Estimated by a model fitted to DFT

At the surrogate r2SCAN+rVV10 level, I-42m Cu2HgSiTe4(001) on P63/mmc MoTe2(0001) shows a work of separation per unit area of 0.33 J/m^2.
At the surrogate r2SCAN+rVV10 level, the hexagonal Mg (10-10)/cubic LaZn (100) interface shows a work of separation per unit area of 1.81 J/m^2.
According to surrogate r2SCAN+rVV10, Fm-3m Co2MnGa(110) on P-6m2 MoP(10-10) has a work of separation per unit area of 3.53 J/m^2.
At the surrogate r2SCAN+rVV10 level, the tetragonal TaMoN (001)/ferroelectric orthorhombic HfO2 (110) interface (remark: this method failed a lab check: work of separation) shows a work of separation per unit area of 1.68 J/m^2.
At the surrogate r2SCAN+rVV10 level, rutile-type IrO2 (101) with a Ce (111) overlayer (remark: this method has passed no lab check, and failed one on pairs that react) shows an interface separation energy of 5.58 J/m^2.
At the surrogate r2SCAN+rVV10 level, the hexagonal Tm (0001)/rhombohedral RbHoSe2 (10-14) interface (remark: this method failed a lab check: work of separation) shows a work of separation per unit area of 1.43 J/m^2.
According to surrogate r2SCAN+rVV10, the rhombohedral Ni3S2 (10-11)/cubic HfPdSn (100) interface (remark: this method failed a lab check: work of separation) has a work of separation per unit area of 1.98 J/m^2.
At the surrogate r2SCAN+rVV10 level, the B2 PrMg (111)/cubic SrTl (111) interface shows a work of separation per unit area of 1.99 J/m^2.
At the surrogate r2SCAN+rVV10 level, the tetragonal Y2BiO2 (103)/WC-type ZrTe (10-11) interface shows a work of separation per unit area of 1.58 J/m^2.
According to surrogate r2SCAN+rVV10, the orthorhombic TiGe2 (111)/anti-ThCr2Si2-type Gd2BiO2 (001) interface has a work of separation per unit area of 2.15 J/m^2.
At the surrogate r2SCAN+rVV10 level, the cubic MgPd (111)/body-centered tetragonal In (101) interface shows a work of separation per unit area of 2.45 J/m^2.
According to surrogate r2SCAN+rVV10, wolframite-type InTaO4 (010) with an Al3Sc (111) overlayer (remark: this method failed a lab check: a work of adhesion's change between two substrates) has an interface separation energy of 2.02 J/m^2.